Rough figures, taken from calculations and perturbed at random.

At the approximate hybrid DFT (HSE06) level, the trap level E_t − E_v (3+/2+) for Hf on In's site next to a vacancy of O in bixbyite In2O3 (Ia-3) is about 2.27 eV.
In the approximate PBE0 description of a pair made of a vacant Be site and a vacant Be site in alpha-beryllia (remark: v_Be–v_Be can rearrange into a lower defect), the trap level E_t − E_v (-/2-) is 2.81 eV.
Approximate hybrid DFT (HSE06) | a pair made of a Ca dopant on a Zr site and a F dopant on an O site in monoclinic zirconium oxide (P21/c) (remark: the host may rearrange around Ca_Zr–F_O(+1)) | trap level E_t − E_v (+/-) | 1.35 eV
Approximate DFT (r2SCAN) | a pair made of a S dopant on an O site and a Ti dopant on a Hf site in baddeleyite-type hafnium dioxide | trap level E_t − E_v (-/2-) | about 4.19 eV
At the approximate hybrid DFT (HSE06) level, the trap level E_t − E_v (+/0) for a N dopant on a Se site in 2H-tungsten(IV) selenide (remark: at or just beyond a band edge in HSE06) is 0.08 eV.
